Approximate values: calculated results with some random noise added.

The approximate HSE06 hybrid DFT data give the (+/0) thermodynamic transition level above the valence band edge for fluorine replacing oxygen next to a lanthanum-site vacancy in hexagonal La₂O₃ (P3̄m1) (remark: the host may rearrange around F_O–v_La(+1); the host may rearrange around F_O–v_La(0); F_O–v_La can rearrange into a lower defect) as 1.03 eV.
Question: For germanium replacing gallium next to an oxygen interstitial in β-Ga₂O₃, what is the metastable (0/−) thermodynamic transition level below the conduction band edge in approximate HSE06 hybrid DFT? Answer: 1.36 eV.
In the case of a WTe₂/TiNBr van der Waals heterostructure (remark: unreliable, as it has next to no gap; this method failed a lab check: barrier for holes), the valence-band edge of the bottom layer above that of the top layer from approximate r2SCAN+rVV10 with HSE06 band edges is about -0.80 eV.
In approximate r2SCAN meta-GGA, the metastable (−/2−) thermodynamic transition level above the valence band edge associated with strontium replacing hafnium next to yttrium replacing hafnium in monoclinic HfO₂ (P2₁/c) (remark: the host may rearrange around Sr_Hf–Y_Hf(-1)) is 1.22 eV.
The segregation energy relative to bulk silicon for Si₀.₅Ge₀.₅ on (111) Si with Zn substitution for either Ge or Si at the interface (1.95·10¹⁴ at./cm²) (remark: the alloy is an ordered stand-in), according to approximate HSE06 hybrid DFT, is about -0.51 eV.
The table lists the approximate HSE06 hybrid DFT metastable donor ionization energy (+/0) for boron replacing silicon next to carbon replacing nitrogen in Si₂N₂O (Cmc2₁) (remark: B_Si–C_N can rearrange into a lower defect) as 5.63 eV.
With the approximate HSE06 hybrid DFT functional, the (+/3−) thermodynamic transition level below the conduction band edge for nitrogen replacing oxygen next to a gallium-site vacancy in beta-Ga₂O₃ (C2/m) (remark: N_O–v_Ga(+1) can rearrange into a lower defect; N_O–v_Ga can rearrange into a lower defect) works out to 0.96 eV.
For the Al₀.₂₅Ga₀.₇₅As/GaAs(001) heterojunction, the valence-band edge of Al₀.₂₅Ga₀.₇₅As above that of GaAs at the approximate r2SCAN meta-GGA level of theory is about -0.2 eV.
